These calculated values have been blurred a little, so none is exact

m-HfO2, vacancy of O next to interstitial H / approximate HSE06 (remark: the atom fills the vacancy) / transition level for +1/-1 relative to the VBM 4.86 eV
α-Al2O3, substitutional C on the Al sublattice / approximate HSE06 / transition level below conduction band (+3/+2) 7.77 eV
wurtzite AlN, S on N's site next to Zr on Al's site / approximate HSE06 / ε(+2/+1) above the valence band maximum 3.23 eV
4H-SiC, Sc_Si substitution paired with a Ti atom occupying a Si site / approximate HSE06 / 0/-1 thermodynamic level below the CBM 2.44 eV
β-Ga2O3, Ga vacancy beside substitutional Si on the Ga sublattice / approximate HSE06 (remark: Si_Ga–v_Ga(+2) can rearrange into a lower defect; the host may rearrange around Si_Ga–v_Ga(+2); Si_Ga–v_Ga can rearrange into a lower defect; v_Ga(+1) can rearrange into a lower defect; the host may rearrange around v_Ga(+1); v_Ga can rearrange into a lower defect) / energy released by the reaction Si_Ga(+1) + v_Ga(+1) → Si_Ga–v_Ga(+2) -0.2 eV